CuIn0.53Al0.47S2 (I-42d) (RT): ML-estimated band-gap energy = 2.37 electron volts
H1.98F0.02 is characterized by a room-temperature ML-estimated energy gap of 14.03 eV.
The accepted ML-estimated band gap of Na2In2GeSe5.88S0.12 is 2.48 eV.
Working with GeSO? Remember its ML-estimated bandgap is 4.6 eV.
"Zn2FeMoO6","ML-estimated band gap E_g","1.83 eV"
RT ML-estimated band gap of LiBiSeO: 0.76 eV
The ML-estimated fundamental gap of CaTa3(SeO3)4 is of order 3.95 eV.
The ML-estimated forbidden gap of Ti0.94Mn0.06O2 is 2.80 eV.
entry: Ta2Re2O9 | ML-estimated bandgap | 1.72 electronvolts
The ML-estimated band gap of Hg0.02Zn0.98Te at room temperature is 1.56 eV.
Yes — the room-temperature ML-estimated band gap of Cs1.2Rb0.8TeBr6 is 2.13 eV.
Inset: Hg0.9S0.2Se0.8Si0.1; ML-estimated band gap = 0.76 electron-volts.
material=Hf2Sb2PbO9, property=ML-estimated E_g, value=3.67 eV
Properties of NaCu2AuO3F2 (R32)
ML-estimated fundamental gap: 1.71 electron-volts
Hi all, just a reminder that the ML-estimated forbidden gap of MgNb2N4 [Cmcm] is 1.65 electron volts.
If I recall correctly, Sr1.812H0.4712F2.1468Br has an ML-estimated bandgap of 6.4 electron-volts.